Predictions of a model fitted to DFT for known or invented materials

Within ML-r2SCAN+U, BaAg<sub>12</sub>Ge<sub>3</sub>PO<sub>16</sub> (P-3m1, trigonal) is found to have a formation energy from the elements of -1.1 eV per atom.